Estimated by a model fitted to DFT

Within estimated r2SCAN+rVV10, orthorhombic CaMnO3(010) deposited on tetragonal Si3Ge(110) [diamond structure (100)] is found to have a work of separation of 2.87 J/m². Ibam Na3AgO2(110) on Fm-3m SrF2(110) was studied in estimated r2SCAN+rVV10, where its work of separation equals 1.01 J/m².